Compound; Symmetry; Case; Method; ΔM_tot [μB]
BaCoGe2; Cmcm, #63; V_{Ba}^0, Ba-rich; ML-DFT (r2SCAN); 0.03